Estimates, from a fitted model

# ML-estimated fundamental band gap [eV]
Eu2.91Sr0.09As2S8: 1.66
CeFeS2O: 1.14
Y0.9Sc0.1N: 1.63
In0.94Ni0.06TaO4: 4.60
Ge0.4Zn0.6P2: 1.29
CeFeO3: 1.72
Sb0.9Ti0.1SI: 1.63
FeAs2I9: 1.80
Na0.9K0.1BiS2: 1.02
SnZr0.2Ti0.8Se3: 0.69
RhIO: 1.36
Ga5Sb3Te3: 0.94
Cd0.4Zn1.6Mo3S8: 1.33
RbCoH7C4O7: 3.56
InFeZn1.7Ni0.3O5: 2.25
CuBi0.94Sb0.06P2S6: 1.47